Neural-network predictions for materials that may not exist

## CsSmAlCrF10 (space group P-1)
ML-DFT (r2SCAN) results
hole eff. mass: 45 m₀

## Cs$_{2}$BeSiSe$_{4}$ (space group Fddd, No. 70)
ML-r²SCAN+rVV10 results
hole eff. mass: 1.63 m₀

## AuSiNS (space group Pna2$_{1}$, No. 33)
ML-r²SCAN+rVV10 results
hole eff. mass: 0.65 m₀

## KBaPrWO$_{6}$ (space group Cmm2, No. 35)
ML-DFT (r2SCAN) results
hole eff. mass: 3.9 m₀

## Sn$_{2}$VGeO$_{5}$ (space group P4/nmm, No. 129)
ML-r²SCAN+U results
hole eff. mass: 9.2 m₀

## Ca$_{8}$SiSnP$_{8}$ (space group Fdd2, No. 43)
ML-r²SCAN, averaged at 300 K, over all directions results
mean hole effective mass m$_{h}$*: 1.44 m₀

## KBePO$_{4}$ (space group I-4, No. 82)
ML-DFT (r2SCAN) results
hole eff. mass: 5.7 m₀

## Bi$_{3}$AlTe$_{6}$ (space group Cmc2$_{1}$, No. 36)
ML-r²SCAN+rVV10 results
hole eff. mass: 0.62 m₀